Approximate values from a learned model (not calculations)

| formula | space group | functional | result |
|---|---|---|---|
| C7H3N2LiO6 | P3121 | ML-r²SCAN | r²SCAN bandgap excluding SOC 2.7 eV |
| Ga2Cu6Pd3Pt3Au4 | R3m | ML-r²SCAN | S-wave velocity VS 1.8 km s⁻¹ |